A fitted model's guesses for real and hypothetical materials

Task: estimate the ML-DD-r2SCANH with spin-orbit coupling result for O12Pd2Th5 [Cmmm, no. 65].
Answer: excess of the least direct gap over the band gap by DD-r2SCANH 0.062 eV

Task: estimate the ML-r²SCAN result for Pt2Ti8Y [C2/m, no. 12].
Answer: reflectance (dip in reflectance) 47.8 %

Task: estimate the ML-r2SCAN shifted to the HSE06 gap result for KSn [I4_1/acd, no. 142].
Answer: direct absorption at 589 nm 37.7 per μm

Q: What does ML-r2SCANh give for CrNbO4 [Cc, no. 9]?
A: The magnetisation is 0.034 T.

Q: What does ML-r2SCAN+rVV10 and r2SCAN give for BiCs3P7SeZn3 [P2_1, no. 4]?
A: The hole polaron binding is 24.8 meV.

Q: What does ML-r²SCAN give for NaPb2S3 [Immm]?
A: The vibrational free energy (200 K) is -9.3 meV/atom.

Q: What does ML-r²SCAN give for C2H2GaF3IN [P2_1/c, no. 14]?
A: The r2SCAN gap without the coupling is 3.08 eV.

Q: What does ML-r²SCAN give for Mn4AuGeC2 [P-6m2]?
A: The formation energy with spin-orbit coupling is -0.06 eV/atom.

Task: estimate the ML-r2SCAN and r2SCAN+rVV10 result for B6Cs3Nd3Sb2Se18 [Pm, no. 6].
Answer: birefringence 0.311

Task: estimate the ML-r2SCAN+rVV10 and r2SCAN result for BiCa4OSb [I4mm, no. 107].
Answer: hole Frohlich coupling 0.99

Q: What does ML-r2SCAN+rVV10 give for NbSbTe2 [P-6m2, no. 187]?
A: The states at the Fermi level is 0.445 per eV per atom.

Task: estimate the ML-r²SCAN result for CCr2Rh3 [R-3m, no. 166].
Answer: states at Fermi level 0.72 per eV per atom

Task: estimate the ML-r²SCAN result for CaIn8Mn4 [I4/mmm, no. 139].
Answer: resistivity times mean free path 21.8 ×10⁻¹⁶ Ω m²

Q: What does ML-r²SCAN give for AlBCuO4 [R3m, no. 160]?
A: The largest atomic moment is 0.70 μB.

Task: estimate the ML-r2SCAN+U result for CrF8ScZn [C2/m, no. 12].
Answer: log moment slope with log volume 0.04

Task: estimate the ML-HSE06 with spin–orbit coupling result for the interface of AlAs with In0.625Al0.25Ga0.125As0.6875Sb0.3125 on GaAs(001).
Answer: predicted second layer's gap 0.628 eV

Task: estimate the ML-r²SCAN result for FeAl2Se [P4/nmm].
Answer: size of the spin polarisation at Fermi level 1.2 %

Q: What does ML-r2SCAN with spin–orbit coupling give for C20H28MgNa2O26 [C2/m, no. 12]?
A: The valence spin splitting coefficient α is 0.0000 eV Å.

Task: estimate the ML-r2SCAN+U result for O6P2Zn [C2/c, no. 15] (calculated at 300 K).
Answer: lattice thermal conductivity 3.6 W/(m K)

Q: What does ML-r²SCAN give for C6CdO12Te4Tl [P3, no. 143]?
A: The cohesive energy is 4.96 eV/atom.

Q: What does ML-r2SCAN+U and HSE06 give for Sr2PuBiWO10 [I41md]?
A: The highest polar longitudinal frequency is 846 cm-1.

Q: What does ML-r²SCAN give for AuInIrSc [F-43m, no. 216]?
A: The states at Fermi level is 0.514 per eV per atom.

Q: What does ML-r²SCAN give for AlCFrO4 [Pna2_1, no. 33]?
A: The widest phonon gap is 322 cm-1.

Task: estimate the ML-r2SCAN+U result for ordered Rb0.5Na0.5CrF6 [Iba2, no. 45].
Answer: Curie Weiss temperature -4 K